## KCa4B3O9 in Ama2, O-site N
ML-HSE06 results
remark: further charges may be stable
transition level above valence band (0/-1): 2.47 eV